Estimates only: a machine-learned model predicted what each named method would give, and no value below is a calculation or measurement. Some random noise has been added.

Estimated binding energy of the complex (positive means attraction) for neutral defects for a Nb atom occupying a Ga lattice site paired with a W atom occupying a Ga lattice site in beta-gallium sesquioxide (ML-estimated HSE06 hybrid DFT): -0.6 eV.
At the ML-estimated HSE06 hybrid DFT level, the association energy for neutral defects (positive if bound) for C on Ge's site next to interstitial F in rutile GeO2 (P42/mnm) is about 3.0 eV.
Method: ML-estimated HSE06 hybrid DFT; property: pair dissociation energy (energy needed to split the neutral pair into isolated neutral defects); structure: one Ru atom in place of a host Te atom directly beside Li at a site normally held by Te in 1L molybdenum ditelluride; value: 0.8 eV.
Turning to the Ni-Fe pair (Ni_{i}–Fe_{i}) in sinoite (Si2N2O), the ML-estimated HSE06 hybrid DFT binding energy (positive if they attract) (between neutral defects) amounts to about 2.0 eV.
For Li replacing Zr next to a Ni interstitial defect in zircon (ZrSiO$_4$), we find the ML-estimated HSE06 hybrid DFT binding energy (positive if they attract) (between neutral defects) to be 7.75 eV.
Using ML-estimated HSE06 hybrid DFT, we find that the binding energy of the complex (energy cost of separating the pair) for neutral defects for a nearest-neighbor H_C–Ni_Si pair in 3C-silicon carbide is 2.6 eV.
Entry for the nearest-neighbour pair of a single Cl atom replacing S and an added Pt atom on top of the layer in 1L molybdenum disulfide: ML-estimated HSE06 hybrid DFT pair binding energy (neutral charge states, negative if unbound) = 2.28 eV.
The ML-estimated HSE06 hybrid DFT result for the binding energy of the complex (positive if bound) for neutral pair from neutral constituents of Ge on Ti's site next to Mo on Sr's site in tetragonal SrTiO3 (I4/mcm) is about 0.78 eV.
Entry for the complex formed by a Cu interstitial and a C interstitial in rhombohedral LaAlO3 (R-3c): ML-estimated HSE06 hybrid DFT binding energy (positive if they attract) (between neutral defects) = 3.8 eV.
The ML-estimated HSE06 hybrid DFT prediction for the binding energy (positive if they attract) (between neutral defects) of a complex of a gallium substitutional on boron and a zinc substitutional on boron in h-boron nitride (P6₃/mmc, #194) is about 0.47 eV.
Based on ML-estimated HSE06 hybrid DFT, the pairing energy (positive = bound) for neutral pair from neutral constituents for Sr on Al's site next to interstitial Co in α-Al2O3 (R-3c) is estimated at 6.4 eV.
We report the ML-estimated HSE06 hybrid DFT binding energy for neutral pair from neutral constituents (energy cost of separating the pair) for Ga_Hf-Te_O in zircon-type HfSiO4 as 3.4 eV.
For a system consisting of N on As's site next to Sb on As's site in zinc-blende GaAs (F-43m), the ML-estimated HSE06 hybrid DFT complex binding energy (neutral pair from neutral constituents, > 0 is attractive) is 0.9 eV.
Q: What is the ML-estimated HSE06 hybrid DFT pairing energy for neutral defects (isolated defects minus complex) for the V_Mo–Pt_Mo pair in 2H-MoS2 (P63/mmc)? A: about 0.88 eV.
Density functional theory with ML-estimated HSE06 hybrid DFT puts the binding energy E$_{b}$ (neutral pair from neutral constituents, positive if bound) for Na on Ca's site next to interstitial Na in CaF2 (Fm-3m) at 7.5 eV.
